Estimated by a model fitted to DFT

{"formula": "SeZn", "case": "defect pair of a titanium substitutional on zinc and an yttrium substitutional on zinc", "xc": "estimated DFT-HSE06", "remark": "shallow levels aren't counted", "transition level above valence band (+2/+1) [eV]": 1.23}
{"formula": "alpha-quartz SiO2", "sg": "P3221", "case": "Al on Si's site next to interstitial H", "xc": "ML-DFT-HSE06", "binding energy (positive if they attract) (Al_Si(-1) + H_i(+1) → Al_Si–H_i(0)) [eV]": 1.68}
{"formula": "GaP", "case": "defect pair of a cadmium substitutional on gallium and a scandium substitutional on gallium", "xc": "ML-DFT-HSE06", "binding energy (positive if they attract) (between neutral defects) [eV]": 0.03}
{"formula": "monoclinic HfO2", "case": "defect pair of a calcium substitutional on hafnium and the iron interstitial", "xc": "estimated DFT-HSE06", "binding energy (positive if they attract) (Ca_Hf(-2) + Fe_i(+1) → Ca_Hf–Fe_i(-1)) [eV]": 0.91}
{"formula": "hexagonal Se2W", "sg": "P6_3/mmc, No. 194", "case": "interstitial vanadium diffusion, bulk 2H, 1+ charge state", "xc": "estimated DFT-r2SCAN", "migration barrier [eV]": 1.28}
{"formula": "wurtzite ZnO", "sg": "P63mc", "case": "Sn on Zn's site next to interstitial Zn", "xc": "ML-DFT-HSE06", "binding energy (positive if they attract) (Fermi level at mid-gap) [eV]": -1.9}
{"formula": "rhombohedral perovskite AlLaO3", "case": "defect pair of a carbon substitutional on aluminum and an oxygen-on-aluminum antisite", "xc": "ML-predicted DFT-HSE06", "binding energy (positive if they attract) (Fermi level at the conduction band's bottom) [eV]": 0.83}
{"formula": "NTi", "case": "V_N-mediated Ba_N diffusion", "xc": "ML-DFT-r2SCAN", "migration barrier [eV]": 3.62}
{"formula": "beta-N4Si3", "case": "defect pair of a carbon substitutional on silicon and a tin substitutional on silicon", "xc": "estimated DFT-HSE06", "binding energy (positive if they attract) (C_Si(0) + Sn_Si(0) → C_Si–Sn_Si(0)) [eV]": 0.45}
{"formula": "A-type La2O3", "case": "defect pair of a strontium substitutional on lanthanum and a tellurium substitutional on oxygen", "xc": "estimated DFT-HSE06", "remark": "shallow levels aren't counted", "transition level above valence band (+3/+1) [eV]": 1.34}
{"formula": "Ge", "case": "interstitial carbon diffusion, 2- charge state", "xc": "ML-estimated DFT-r2SCAN", "migration barrier [eV]": 0.62}
{"formula": "GaN", "case": "defect pair of a carbon substitutional on nitrogen and a nitrogen self-interstitial", "xc": "ML-DFT-HSE06", "remark": "shallow levels aren't counted", "transition level above valence band (+3/+2) [eV]": 0.4}